| Crystal | Symmetry | Theory | Modulus of rigidity (G) [GPa] |
|---|---|---|---|
| intermetallic Rh15Ga8Sn5 | R-3m | ML-DFT-r2SCAN | 65 |
| NaGe2P3 | Cmc21 | ML-DFT-r2SCAN | 24.9 |